At the ML-DFT-r2SCAN level, intermetallic DyLa (Pmma, No. 51) shows a R at λ = 650 nm of 59.9 %.
At the ML-DFT-r2SCAN level, intermetallic Sr₄RuAl (C2/c, No. 15) shows a R at λ = 650 nm of 54.2 %.
According to ML-DFT-r2SCAN, intermetallic SrCa₃Ni₄Pd₂ (P1, No. 1) has a R at λ = 650 nm of 54.3 %.
At the ML-DFT-r2SCAN level, intermetallic Zr₂BeAl₃ (R3̄m, No. 166) shows a R at λ = 650 nm of 55.5 %.
According to ML-DFT-r2SCAN, zirconium aluminum arsenide (Zr₅Al₂As₂) (Cmce, No. 64) has a R at λ = 650 nm of 49.1 %.
At the ML-DFT-r2SCAN level, intermetallic MnIr (Pm3̄m, No. 221) shows a R at λ = 650 nm of 59.4 %.
At the ML-DFT-r2SCAN level, intermetallic ZrIrHg (Cmcm, No. 63) shows a R at λ = 650 nm of 47.3 %.
At the ML-DFT-r2SCAN level, lanthanum rhodium zinc germanide (LaRhZnGe₂) (P4/nmm, No. 129) shows a R at λ = 650 nm of 49.2 %.